| Crystal | Method | Remark | Hole barrier from the first layer into the second [eV] |
|---|---|---|---|
| InP/Al0.1875Ga0.8125As0.625P0.375 heterojunction grown on GaAs(001) | ML-HSE06+SOC | this method failed a lab check | -0.07 |
| InAlAs (50% In)/In0.25Al0.125Ga0.625P heterojunction grown on In0.3125Al0.6875As(110) | ML-HSE06+SOC | this method failed a lab check | 0.15 |
| In0.5625Al0.0625Ga0.375As/InAlAs (6.25% In) heterojunction grown on InAs(001) | ML-HSE06+SOC | this method failed a lab check | 0.26 |
| ZnMgTe (56.25% Zn)/HgZnTe (56.25% Hg) heterojunction grown on GaSb(001) | ML-HSE06+SOC | this method failed a lab check | -0.66 |